Machine-learning estimates, not calculations

Task: estimate the ML-predicted HSE06 result for substitutional Sc on the Hf site and a single Re atom replacing Hf side by side in polar orthorhombic HfO2.
Answer: energy lowering upon pairing, Re_Hf(0) + Sc_Hf(-1) → Re_Hf–Sc_Hf(-1) 0.07 eV